Machine-learning estimates, not calculations

According to ML-r²SCAN+rVV10, Cd(0001)/KMgF3(110) (cubic perovskite structure) (remark: this method failed a lab check: a work of adhesion's change between two substrates) has a work of separation of 0.4 J/m².

According to ML-r²SCAN+rVV10, Cmcm FeAl6(001) on I4/mmm MoSi2(101) has a work of separation of 3 J/m².

At the ML-r²SCAN+rVV10 level, Pd(111)/NbSi2(11−21) (C40 structure) (remark: this method has passed no lab check, and failed one on pairs that react) shows a work of separation of 4.5 J/m².

At the ML-r²SCAN+rVV10 level, RuAl(100) on MgAl2Se4(0001) (remark: this method failed a lab check: work of separation) shows a work of separation of 1.6 J/m².